Q: What does ML-DFT (r2SCAN) give for an amorphous SiO₂–HfO₂ dielectric stack incorporating a layer of Rb–Sc–O with cation fractions of 75% Rb and 25% Sc (remark: a learned potential made the glass; this method failed a lab check; the HfO2 is largely crystalline)?
A: The ΔVt is -1.67 V.